Source of all values: a machine-learned model estimating the named method's output, not calculations or measurements. Some random noise has been added.

The value we adopt for the surrogate r2SCAN+rVV10 relaxed work of separation (impurity left on the energetically preferred surface) of K(110) on Ti-ended Ti2AlN(0001) (211 MAX structure) with an amount of C equivalent to 1.83 ML where the two meet (remark: this method has passed no lab check, and failed one on pairs that react) is about 2.0 J/m².
For tugarinovite-type WO2(100) coated with CuPd(110), with a sheet density of 3.6e14 N atoms per cm² at the boundary (remark: not checked against measurements), surrogate r2SCAN gives the relaxed adhesion energy (work per area to split the interface, minimized over which surface keeps the impurity) as 1.5 J/m2.
Surrogate r2SCAN predicts the interfacial work of separation (both surfaces relaxed, impurity retained by the one that binds it more strongly) for the interface between AgMg(110) and fluorite-type CoSi2(111) containing 8.2 atoms/nm² of F (remark: not checked against measurements) to be 0.32 J/m².
With the surrogate r2SCAN functional, the relaxed adhesion energy (work per area to split the interface, minimized over which surface keeps the impurity) for a film of Ta(110) on baddeleyite-type HfO2(-111) with a sheet density of 9.2e14 Mg atoms per cm² at the interface (remark: not checked against measurements) works out to 1.2 J/m2.
Q: What is the surrogate r2SCAN+rVV10 interfacial work of separation for an interface holding Ti at 8.0 atoms per nm² between Au(111) and Nb-ended NbB2(0001) (aluminium diboride structure) (remark: this method has passed no lab check, and failed one on pairs that react)? A: 4.46 J/m2.
The surrogate r2SCAN+rVV10 functional places the relaxed work of adhesion for the K(110)/TaN-ended tungsten carbide-type TaN(10-11) interface after the addition of Al at an areal density of 3.2 nm^-2 (remark: this method has passed no lab check, and failed one on pairs that react) at 1.32 J/m².
Surrogate r2SCAN film-substrate work of separation (including relaxation, with the impurity remaining on the surface where it is more stable) for the interface between Pt(001) and InTaO4(010) (wolframite structure) containing Cl at 13.1 atoms per nm² (remark: not checked against measurements): 0.02 J/m2.
Entry for Cu(111) on C40-type TaSi2(0001) with an amount of C equivalent to 0.54 ML between them (remark: not checked against measurements): surrogate r2SCAN impurity-modified work of separation = 2.03 J/m2.
